monolayer HfS2 on PtTe2
functional: ML-r2SCAN+rVV10 with HSE06 band edges
remark: this method failed a lab check
electron barrier: 0.25 eV

ML h-BN in contact with Ti2CCl2
functional: ML-r2SCAN+rVV10 with HSE06 band edges
remark: this method failed a lab check
electron barrier: 3.68 eV

monolayer ZrS3 on Ni(111)
functional: ML-r2SCAN+rVV10 with HSE06 band edges
remark: this method failed a lab check
electron barrier: 0.25 eV

ML SnS2 in contact with Cu(100)
functional: ML-r2SCAN+rVV10 with HSE06 band edges
remark: this method failed a lab check
electron barrier: 0.47 eV